Machine-learning estimates, not calculations

crystal, method, remark, work of separation (WoS) [J m⁻²]
tetragonal MoO₂(001)/rhombohedral Al₂O₃(011̄2) interface, estimated r2SCAN+rVV10, this method failed a lab check: work of separation, 2.83